Estimated by a model fitted to DFT

surrogate r2SCAN gives vacancy-mediated vanadium diffusion on the carbon sublattice in 4H-silicon carbide in P6$_3$mc, hexagonal (q=+2) a migration barrier of 5.43 eV.
ML-estimated r2SCAN predicts that Te migration by the interstitial mechanism in GeO2 in P3121 (α-quartz, charge +2) has a migration barrier of 0.95 eV.